Estimates, from a fitted model

ML-estimated highest phonon frequency [wavenumbers]
barium manganese gallium sulfide (Ba2Mn2Ga2S7), 399
potassium samarium thallium telluride (KSm4Tl3Te8), 147
Y2SeO2, 443
Mn3Sn2Te6, 200
cadmium bromide (CdBr), 184
terbium osmium oxide (Tb2Os2O7), 699
PrFe3(GaO3)4, 735
Ce4Zn3Se3O18, 878
Mg1.8Fe1.2O4, 672
HgAsSe3, 292
La-Co-Ni compound LaCo0.1Ni3.9, 270
NiCNO, 2119
europium magnesium chloride (EuMgCl4), 304
Pb0.41Sn0.59Se, 66.6
titanium vanadium sulfide (Ti0.4V0.6S), 392
Ti0.94Hf0.06N1.11O0.1, 686
MoTe2I12, 227
Ca3Mn2O5, 483
ZrC12, 1639
Mn4P2O9 (P-3c1), 1070
barium scandium nickel oxide (BaSc2NiO5), 783
Nd2Ca3B4O12, 1310
holmium zinc oxide (Ho2Zn2O5) (Pna2_1), 663
TbGd2TaIr2O11, 785
CS4Yb4, 530
DyGa3(BO3)4, 1350
CsOSiN, 1199
sodium orthovanadate, 860
CeClN, 608
strontium bromate, 827
Ba2SbHO5, 1793
LiMn(SiS3)2, 614